Estimated by a model fitted to DFT

At the ML-estimated HSE06 level, the Al_In-Se_O complex in c-In2O3 shows a binding energy, neutral complex from neutral partners of 0.38 eV.
At the estimated HSE06 level, S on Se's site next to Si on Zn's site in zinc-blende ZnSe in F-43m shows a neutral complex dissociation energy of 0.4 eV.
According to surrogate HSE06, a Be atom occupying a W site paired with a Mo atom occupying a W site in 2H-WS2 has a complex binding energy, Be_W(-3) + Mo_W(0) → Be_W–Mo_W(-3) of -0.16 eV.
At the ML-HSE06 level, Ba on Cu's site next to interstitial F in Cu2O in Pn-3m shows a neutral binding energy of 2.85 eV.
According to estimated HSE06, Si at a site normally held by Ga as a nearest neighbour of Zr occupying one Ga site in wurtzite GaN has a binding energy, neutral complex from neutral partners of -0.38 eV.
At the ML-predicted HSE06 level, the nearest-neighbour pair of P on the As sublattice and one N atom in place of a host As atom in zinc-blende GaAs in F-43m shows an equilibrium binding energy at mid-gap of -0.02 eV.
According to ML-predicted HSE06, Ag in place of one B atom paired with a Ba_B substitution in cubic BAs in F-43m has a binding energy associated with Ag_B(-1) + Ba_B(0) → Ag_B–Ba_B(-1) of 0.73 eV.
According to surrogate HSE06, Mg on Zr's site next to Ta on Hf's site in Hf0.5Zr0.5O2 in hafnia's polar orthorhombic form, with Hf and Zr in alternate (001) planes has a complex binding energy for total charge -5 of -0.63 eV.